AgCa2Si (space group P2_1/m, No. 11) was studied in ML-r²SCAN, where its VLT (10 nm film) equals 33 %.
Ge2PSe4 (space group I4/mmm, No. 139) was studied in ML-r²SCAN, where its VLT (10 nm film) equals 17 %.
CuIn6Mg2 (space group C2/m, No. 12) was studied in ML-r²SCAN, where its VLT (10 nm film) equals 15 %.
Within ML-r²SCAN, Ni2PtAg (space group P2_1, No. 4) is found to have a VLT (10 nm film) of 24 %.